ML-r²SCAN gives the (102) InAl3As4 surface in #121 a r2SCAN Ead(NH3) of -1.4 eV.